Surrogate-model predictions

Crystal; Symmetry; Case; Functional; Result
monoclinic zirconia; P2_1/c, #14; beryllium–vacancy complex (Be(Zr)–V(O)); estimated hybrid DFT (HSE06); pair binding energy (energy cost of separating the pair) for Be(Zr)^{2-} + V(O)^{2+} ⇌ (Be(Zr)–V(O))^{0} 2.02 eV
diamond-cubic Ge; Fd-3m; B on Ge's site next to interstitial Cl; ML-predicted hybrid DFT (HSE06); pair binding energy (energy cost of separating the pair) for neutral pair from neutral constituents 1.3 eV
alpha-alumina; R-3c, #167; barium–sodium complex (Ba(Al)–Na(i)); surrogate hybrid DFT (HSE06); pair binding energy (energy cost of separating the pair) for Ba(Al)^{-} + Na(i)^{+} ⇌ (Ba(Al)–Na(i))^{0} 0.73 eV
alpha-tin monoxide; -; niobium–nitrogen complex (Nb(Sn)–N(i)); ML-hybrid DFT (HSE06); pair binding energy (energy cost of separating the pair) for neutral pair from neutral constituents 1.4 eV
zinc-blende GaAs; F-43m; Ag on Ga's site next to interstitial F; surrogate hybrid DFT (HSE06); pair binding energy (energy cost of separating the pair) for neutral pair from neutral constituents 0.63 eV
4H-silicon carbide; -; gallium–magnesium complex (Ga(C)–Mg(Si)); ML-hybrid DFT (HSE06); pair binding energy (energy cost of separating the pair) for Ga(C)^{0} + Mg(Si)^{0} ⇌ (Ga(C)–Mg(Si))^{0} 2.14 eV
aluminum nitride (AlN); -; manganese–oxygen complex (Mn(Al)–O(N)); ML-predicted hybrid DFT (HSE06); pair binding energy (energy cost of separating the pair) for Mn(Al)^{-} + O(N)^{+} ⇌ (Mn(Al)–O(N))^{0} 1.11 eV
α-quartz silica; -; aluminum–nitrogen complex (Al(Si)–N(i)); ML-hybrid DFT (HSE06); pair binding energy (energy cost of separating the pair) for EF at the CBM -1.11 eV
cubic yttrium oxide; -; zinc–hydrogen complex (Zn(Y)–H(i)); ML-estimated hybrid DFT (HSE06); pair binding energy (energy cost of separating the pair) for neutral pair from neutral constituents 5.02 eV
rhombohedral perovskite lanthanum aluminate; -; cobalt–potassium complex (Co(i)–K(i)); ML-estimated hybrid DFT (HSE06); pair binding energy (energy cost of separating the pair) for EF at midgap 0.01 eV
m-hafnium oxide; -; nitrogen–tin complex (N(O)–Sn(Hf)); ML-predicted hybrid DFT (HSE06); pair binding energy (energy cost of separating the pair) for N(O)^{-} + Sn(Hf)^{0} ⇌ (N(O)–Sn(Hf))^{-} 0.3 eV
beta-silicon nitride; -; calcium–vacancy complex (Ca(Si)–V(N)); ML-hybrid DFT (HSE06); pair binding energy (energy cost of separating the pair) for Ca(Si)^{0} + V(N)^{+} ⇌ (Ca(Si)–V(N))^{+} 3.87 eV
ordered Hf0.5Zr0.5O2; Pc, #7; sodium–scandium complex (Na(Hf)–Sc(Hf)), ordered alloy phase; surrogate hybrid DFT (HSE06); pair binding energy (energy cost of separating the pair) for Na(Hf)^{-} + Sc(Hf)^{-} ⇌ (Na(Hf)–Sc(Hf))^{2-} 0.24 eV
c-boron nitride; -; chlorine–vacancy complex (Cl(N)–V(B)); surrogate hybrid DFT (HSE06); pair binding energy (energy cost of separating the pair) for Cl(N)^{2+} + V(B)^{3-} ⇌ (Cl(N)–V(B))^{-} 5.76 eV
wurtzite GaN; P63mc; In on Ga's site next to Na on Ga's site; ML-predicted hybrid DFT (HSE06); pair binding energy (energy cost of separating the pair) for EF at the VBM 0.02 eV
bixbyite indium oxide; -; silver–lithium complex (Ag(In)–Li(In)); ML-predicted hybrid DFT (HSE06); pair binding energy (energy cost of separating the pair) for Ag(In)^{0} + Li(In)^{-} ⇌ (Ag(In)–Li(In))^{-} 1.09 eV
zinc-blende Si0.5Ge0.5; -; boron–lithium complex (B(Si)–Li(Ge)), ordered alloy phase; surrogate hybrid DFT (HSE06); pair binding energy (energy cost of separating the pair) for EF at midgap -0.07 eV
β-Ga2O3; C2/m; Mo on Ga's site next to Sn on Ga's site; surrogate hybrid DFT (HSE06); pair binding energy (energy cost of separating the pair) for Mo(Ga)^{0} + Sn(Ga)^{+} ⇌ (Mo(Ga)–Sn(Ga))^{+} -0.03 eV
antiferrodistortive strontium titanate; -; sodium–chlorine complex (Na(Sr)–Cl(i)); estimated hybrid DFT (HSE06); pair binding energy (energy cost of separating the pair) for EF at the CBM 0.15 eV
hexagonal La2O3; P-3m1; Sn on La's site next to a vacancy of La; surrogate hybrid DFT (HSE06); pair binding energy (energy cost of separating the pair) for Sn(La)^{+} + V(La)^{0} ⇌ (Sn(La)–V(La))^{+} 0.53 eV
zinc-blende GaP; F-43m; Br on P's site next to interstitial Cl; ML-estimated hybrid DFT (HSE06); pair binding energy (energy cost of separating the pair) for Br(P)^{0} + Cl(i)^{-} ⇌ (Br(P)–Cl(i))^{-} 0.58 eV
zinc-blende ZnS; F-43m, #216; hafnium–copper complex (Hf(Zn)–Cu(i)); ML-predicted hybrid DFT (HSE06); pair binding energy (energy cost of separating the pair) for EF at the VBM -1.07 eV
zinc oxide (ZnO); -; chlorine–nickel complex (Cl(O)–Ni(i)); ML-estimated hybrid DFT (HSE06); pair binding energy (energy cost of separating the pair) for Cl(O)^{+} + Ni(i)^{2+} ⇌ (Cl(O)–Ni(i))^{3+} -1.14 eV
rutile SnO2; P42/mnm; Ca on Sn's site next to Y on Sn's site; ML-estimated hybrid DFT (HSE06); pair binding energy (energy cost of separating the pair) for Ca(Sn)^{2-} + Y(Sn)^{-} ⇌ (Ca(Sn)–Y(Sn))^{3-} -0.82 eV
cubic diamond (carbon); -; beryllium–bismuth complex (Be(C)–Bi(C)); ML-hybrid DFT (HSE06); pair binding energy (energy cost of separating the pair) for EF at midgap 3.54 eV
CuAu-I ordered InGaAs2; P-4m2; Fe on Ga's site next to interstitial Na, an ordered alloy; surrogate hybrid DFT (HSE06); pair binding energy (energy cost of separating the pair) for EF at the CBM 0.48 eV
IGZO (InGaZnO4); P2/m, #10; arsenic–hafnium complex (As(Ga)–Hf(In)), ordered alloy phase; ML-predicted hybrid DFT (HSE06); pair binding energy (energy cost of separating the pair) for EF at the VBM -0.41 eV
silicon (Si); -; silver–carbon complex (Ag(Si)–C(i)); ML-predicted hybrid DFT (HSE06); pair binding energy (energy cost of separating the pair) for Ag(Si)^{0} + C(i)^{0} ⇌ (Ag(Si)–C(i))^{0} 1.44 eV
argutite (germanium dioxide); -; silver–iron complex (Ag(Ge)–Fe(Ge)); surrogate hybrid DFT (HSE06); pair binding energy (energy cost of separating the pair) for Ag(Ge)^{2-} + Fe(Ge)^{-} ⇌ (Ag(Ge)–Fe(Ge))^{3-} -0.06 eV